Properties predicted by machine learning for materials that may not exist (not simulated directly).

CoNb2O6 (C2/c) | ML-r2SCAN+U and HSE06 | electronic dipole polarizability: 14.2 Å³ per formula unit
triclinic Hf2CdNiS4O (No. 1) | ML-HSE06 | electronic dipole polarizability: 28.8 Å³ per formula unit
LiB3O5 (Pna21) | ML-HSE06 | electronic dipole polarizability: 6.25 Å³ per formula unit
orthorhombic KSiF3 (No. 62) | ML-r2SCAN | electronic dipole polarizability: 5.90 Å³ per formula unit
rhombohedral scandium chromium calcium oxide Sc2CrCaO6 (No. 146) | ML-HSE06 | electronic dipole polarizability: 15.2 Å³ per formula unit
monoclinic barium ruthenium oxide BaRuO4 (No. 15) | ML-HSE06 | electronic dipole polarizability: 11.4 Å³ per formula unit
triclinic K3Ra6Y2Fe6O20 (No. 1) | ML-r2SCAN+U and HSE06 | electronic dipole polarizability: 63.3 Å³ per formula unit
triclinic CsKTaNbP4O14 (No. 2) | ML-HSE06 | electronic dipole polarizability: 29.8 Å³ per formula unit
monoclinic strontium manganese oxide Sr5Mn5O13 (No. 15) | ML-HSE06 | electronic dipole polarizability: 37.6 Å³ per formula unit
Ba2La3AmGe2S12 (P1) | ML-r2SCAN | electronic dipole polarizability: 72 Å³ per formula unit
triclinic strontium yttrium chromium oxide Sr3YCr2O8 (No. 1) | ML-r2SCAN+U and HSE06 | electronic dipole polarizability: 23.7 Å³ per formula unit
triclinic strontium magnesium selenide Sr2MgSe3 (No. 2) | ML-HSE06 | electronic dipole polarizability: 22.6 Å³ per formula unit